At the ML-r2SCAN level, Au3Ca2Pd [Fmmm] shows an imaginary permittivity ε″ at 633 nm of 11.6.
At the ML-r2SCAN+rVV10 level, non-crystalline 50.5SnO2-25.3ZnO-9.9In2O3-14.3MgO (mol%) (remark: a learned potential made the glass) shows a mean cationic coordination number ⟨CN⟩ of 5.39.
At the ML-r2SCAN+U level, Bi2MgNiO6 [P21/c] shows a magnetization M of 0.000 μB/atom.
At the ML-r2SCAN level, Cu2Ga3Ni13Ta2Y [P-62m] shows an elastic constant C13 of 135 GPa.